Estimates for ideal, clean interfaces

R-3c AlF3(01-12) on R-3m LiCoO2(0001) by ML-r2SCAN+rVV10 -> W_sep 0.67 J/m2
Ba2OTe (001) on top of cesium hexachlorostannate (100) by ML-r2SCAN+rVV10 -> W_sep 0.21 J/m2
Pm-3m BaSnO3(110) on Imma Zn2SnO4(001) [spinel (100)] by ML-r2SCAN+rVV10 -> W_sep 1.73 J/m2
yttrium orthovanadate (100) on top of SrMg2N2 (0001) by ML-r2SCAN+rVV10 -> W_sep 0.86 J/m2
Fm-3m Xe(111) on Pna21 CdP2(100) by ML-r2SCAN+rVV10 -> W_sep 0.17 J/m2
barium nickelate (10-10) on top of nickel fluoride (110) by ML-r2SCAN+rVV10 -> W_sep 0.47 J/m2
aluminum antimonide (110) on top of magnesium germanide (110) by ML-r2SCAN+rVV10 -> W_sep 1.57 J/m2
I4/mcm BaTe2(112) on R-3m CdCl2(0001) by ML-r2SCAN+rVV10 -> W_sep 0.24 J/m2